compound, symmetry, system, theory, remark, result
a-Si14As54Se32, -, -, ML-hybrid DFT (HSE06), a learned potential made the glass, predicted band gap excluding tail states 2.0 eV
monolayer MoS2 on In(101), -, -, ML-r2SCAN+rVV10, -, ideal work of separation (unrelaxed) 0.5 J m-2
ordered Hg0.5Mg0.5Te(100) surface, Pna2_1, -, ML-r2SCAN+rVV10, -, ionisation energy 5.7 eV
cubic BaSnO3(110)/rhombohedral Ba2PCl(10-14), -, -, ML-r2SCAN+rVV10, this method failed a lab check, work per unit area to separate the interface into two free surfaces 1.1 J m-2
HfSc2Ge3(010) surface, Cmcm, -, ML-DFT (r2SCAN), -, electron work function 3.0 eV
TaMnLaCaO6, Pc, "pair of La_Mn and Mn_La antisite defects, charge: 0", ML-DFT (r2SCAN), -, close anti-site pair energy 1.4 eV
Al5NiZr2, Pbam, -, ML-DFT (r2SCAN), -, bulk modulus 121 GPa
junction between In0.3125Ga0.6875As0.3125Sb0.6875 and InAs1−xPx (x = 0.25) grown on Al0.125Ga0.875P(001), -, -, ML-HSE06 + spin-orbit coupling, this method failed a lab check, conduction-band offset (second layer minus the first layer) -0.3 eV